Approximate values from a learned model for possibly hypothetical materials.

[ML-r2SCAN+rVV10 with HSE06 band edges] P4_2/mnm MoO2(100) on R-3m Bi2Te2S(0001) (remark: this method failed a lab check): n-type Schottky barrier height = 0.34 eV
[ML-r2SCAN+rVV10 with HSE06 band edges] Pm-3m Ti3InN(100) on Pnma CaSnO3(001), fit 2 (remark: this method failed a lab check): n-type Schottky barrier height = 0.24 eV
[ML-r2SCAN+rVV10 with HSE06 band edges] Pm-3m RuAl(110) on P6_322 CaTa4O11(11-20) (remark: this method failed a lab check): n-type Schottky barrier height = 1.50 eV
[ML-r2SCAN+rVV10 with HSE06 band edges] I4/mcm CuAl2(211) on P6/mmm Li3N(11-20) (remark: this method failed a lab check): n-type Schottky barrier height = 0.29 eV
[ML-r2SCAN+rVV10 with HSE06 band edges] Fm-3m Co2MnSi(111) on R-3m RbErO2(10-14) (remark: this method failed a lab check; 4f levels left out): n-type Schottky barrier height = 1.31 eV
[ML-r2SCAN+rVV10 with HSE06 band edges] Pbam Ru5Si3(100) on Fm-3m ZrO2(111) (remark: this method failed a lab check): n-type Schottky barrier height = 1.54 eV
[ML-r2SCAN+rVV10 with HSE06 band edges] I4_1md NbAs(001) on P6_3/mmc MoTe2(0001) (remark: this method failed a lab check): n-type Schottky barrier height = 0.41 eV
[ML-r2SCAN+rVV10 with HSE06 band edges] Fm-3m Co(100) on Pnma CaSnO3(010) (remark: this method failed a lab check): n-type Schottky barrier height = 1.23 eV
[ML-r2SCAN+rVV10 with HSE06 band edges] P6/mmm VB2(10-11) on R-3m CaCN2(01-12) (remark: this method failed a lab check): n-type Schottky barrier height = 2.46 eV
[ML-r2SCAN+rVV10 with HSE06 band edges] I4/mcm W5Si3(110) on P2_1 HfZrO4(001) [ferroelectric hafnia (100)] (remark: this method failed a lab check): n-type Schottky barrier height = 1.58 eV
[ML-r2SCAN+rVV10 with HSE06 band edges] Fm-3m Ni(100) on Pm-3m KNiF3(110) (remark: this method failed a lab check): n-type Schottky barrier height = 2.27 eV
[ML-r2SCAN+rVV10 with HSE06 band edges] P6_3/mmc Ti3Al(0001) on Fm-3m LiF(100) (remark: this method failed a lab check): n-type Schottky barrier height = 4.57 eV
[ML-r2SCAN+rVV10 with HSE06 band edges] I-4 Ti3Ge(100) on I4_1/a ZrGeO4(001) (remark: this method failed a lab check): n-type Schottky barrier height = 1.12 eV
[ML-r2SCAN+rVV10 with HSE06 band edges] I4/mmm TaNi2(110) on Pnma Ca2GeO4(101) (remark: this method failed a lab check): n-type Schottky barrier height = 1.00 eV
[ML-r2SCAN+rVV10 with HSE06 band edges] P6_3/mcm Sc5Ge3(0001) on P-3m1 Ge2Sb2Te5(0001) (remark: this method failed a lab check): n-type Schottky barrier height = 0.02 eV
[ML-r2SCAN+rVV10 with HSE06 band edges] Cmcm TiSi2(010) on R-3m Ba2NF(10-14) (remark: this method failed a lab check): n-type Schottky barrier height = 0.36 eV
[ML-r2SCAN+rVV10 with HSE06 band edges] P6/mmm CoSn(0001) on I-42d AgInS2(110) (remark: this method failed a lab check): n-type Schottky barrier height = -0.03 eV
[ML-r2SCAN+rVV10 with HSE06 band edges] Fm-3m Au(111) on C2/c SrGeO3(11-1) (remark: this method failed a lab check): n-type Schottky barrier height = 1.87 eV
[ML-r2SCAN+rVV10 with HSE06 band edges] Pm-3m HoHg(111) on R-3m Bi2Te2Se(0001) (remark: this method failed a lab check; 4f levels left out): n-type Schottky barrier height = -0.63 eV
[ML-r2SCAN+rVV10 with HSE06 band edges] Fm-3m Pd(110) on R-3 ZnPdF6(01-12) (remark: this method failed a lab check): n-type Schottky barrier height = 0.62 eV
[ML-r2SCAN+rVV10 with HSE06 band edges] I4/mcm Pt3Ge(101) on P42/mnm SnO2(101) (remark: this method failed a lab check): n-type Schottky barrier height = 0.34 eV
[ML-r2SCAN+rVV10 with HSE06 band edges] P4_2/mnm CrO2(100) on Fm-3m NiO(100) (remark: this method failed a lab check): n-type Schottky barrier height = 3.42 eV
[ML-r2SCAN+rVV10 with HSE06 band edges] Pm-3m ZrRu(100) on F-43m BN(100) (remark: this method failed a lab check): n-type Schottky barrier height = 3.00 eV
[ML-r2SCAN+rVV10 with HSE06 band edges] Fm-3m ThGe(100) on P6_322 BaAl2O4(0001) (remark: this method failed a lab check): n-type Schottky barrier height = 1.15 eV
[ML-r2SCAN+rVV10 with HSE06 band edges] P6_3/mmc Ti3Al(0001) on Fm-3m K2Se(110) (remark: this method failed a lab check): n-type Schottky barrier height = 0.05 eV
[ML-r2SCAN+rVV10 with HSE06 band edges] P6_3/mmc Hf2S(0001) on Cmcm CaPtO3(011) (remark: this method failed a lab check): n-type Schottky barrier height = 1.66 eV
[ML-r2SCAN+rVV10 with HSE06 band edges] I4/mmm TiAl3(112) on Pnma K2SO4(001) (remark: this method failed a lab check): n-type Schottky barrier height = 2.40 eV
[ML-r2SCAN+rVV10 with HSE06 band edges] P4/mmm TiAl(101) on Ia-3 Sc2O3(110) (remark: this method failed a lab check): n-type Schottky barrier height = 1.28 eV
[ML-r2SCAN+rVV10 with HSE06 band edges] P-31m Ta2N(10-10) on Pnma Sr3SiO(010) (remark: this method failed a lab check): n-type Schottky barrier height = 0.71 eV
[ML-r2SCAN+rVV10 with HSE06 band edges] Fm-3m Al(100) on I4/mmm La2O2Te(101), coincidence cell 3 (remark: this method failed a lab check): n-type Schottky barrier height = 2.01 eV
[ML-r2SCAN+rVV10 with HSE06 band edges] Fm-3m LuS(100) on P-1 Ca2V2O7(001) (remark: this method failed a lab check): n-type Schottky barrier height = 0.57 eV
[ML-r2SCAN+rVV10 with HSE06 band edges] Fm-3m TiC(100) on Imma MgB7(010), coincidence cell 4 (remark: this method failed a lab check): n-type Schottky barrier height = 1.10 eV